# Estimates from a network trained on simulations for real and hypothetical materials

Crystal & Space group & Case & Method & Result \\
\hline
MnAl2Te4 & I-42m & - & ML-r²SCAN & average lattice thermal conductivity κL at 300 K without isotope scattering (Boltzmann transport equation, r2SCAN) 6.9 W/m-K \\
Mg2Sn3S8 & C2/m & at 300 K & ML-r2SCAN+rVV10 & isotopically pure lattice thermal conductivity 5.5 W/m-K \\
Nb2Sn2P4Pt4O21 & Aem2 & temperature: 300 K & ML-r²SCAN & isotopically pure lattice thermal conductivity 1.69 W/m-K \\
HfGeO4 & P2/c & temperature: 300 & ML-r²SCAN & average lattice thermal conductivity κL at 300 K without isotope scattering (Boltzmann transport equation, r2SCAN) 10.2 W/m-K \\
Ba8Sr4Al18S3O36 & P422 & temperature: 300 K & ML-r²SCAN & isotopically pure lattice thermal conductivity 1.84 W/m-K \\
Cd2ZnSe3 & Cc & - & ML-r²SCAN & average lattice thermal conductivity κL at 300 K without isotope scattering (Boltzmann transport equation, r2SCAN) 4.6 W/m-K \\
CsLi3MgBiSb & R3m & - & ML-r2SCAN+rVV10 & average lattice thermal conductivity κL at 300 K without isotope scattering (Boltzmann transport equation, r2SCAN) 2.21 W/m-K \\
YScS2Te & P21/m & temperature: 300 K & ML-r²SCAN & isotopically pure lattice thermal conductivity 3.19 W/m-K \\
YScGe2S7 & C2 & temperature: 300 K & ML-r²SCAN & isotopically pure lattice thermal conductivity 1.74 W/m-K \\
BaMoAsO6 & P312 & temperature: 300 K & ML-r2SCAN+U & isotopically pure lattice thermal conductivity 3.8 W/m-K \\
BaCaF4 & Cmc21 & temperature: 300 K & ML-r²SCAN & isotopically pure lattice thermal conductivity 1.32 W/m-K \\
LiBiUS4 & Imma & temperature: 300 K & ML-r2SCAN+rVV10 & isotopically pure lattice thermal conductivity 2.55 W/m-K \\